## Fe3Zn4 in Immm
ML-DFT-r2SCAN results
Drude plasma frequency: 5.92 eV

## zinc telluride (101) surface in I-42m
ML-r2SCAN+rVV10 results
ionization potential (IP): 5.46 eV

## Ba2PbO4(001)/CdCl2(0001) junction
ML-r2SCAN+rVV10 results
remark: this method failed a lab check
interface separation energy: 0.26 J/m^2

## Y2AuSm in P4/mmm
ML-DFT-r2SCAN results
bulk modulus B0: 55 GPa

## Y10AlBiC2N2 in Pm
ML-DFT-r2SCAN results
Drude plasma frequency: 1.68 eV

## BiMg4Sc7Sn4N16 (101) surface in I-4
ML-DFT-r2SCAN results
surface energy γ: 1.48 J/m^2

## Sc3YN (310) surface in Pm-3m
ML-DFT-PBEsol results
surface energy γ: 1.42 J/m^2

## CdBr2·2H2O in C2/m
ML-DFT-HSE06 results
estimated Eg: 4.44 eV

## Zn5Sn4 (101) surface in C2
ML-DFT-r2SCAN results
electron work function: 4.32 eV

## Li4Y2Al2Ag6Pt in R-3m
ML-DFT-r2SCAN results
formation energy per atom: -0.36 eV atom⁻¹

## Ba3CaV2O8 in P21/c
ML-DFT-HSE06 results
estimated Eg: 2.54 eV

## MgCoRh in Imma, neutral point defect v_Mg, Mg-rich growth conditions
ML-DFT-PBEsol results
E_f: 2.71 eV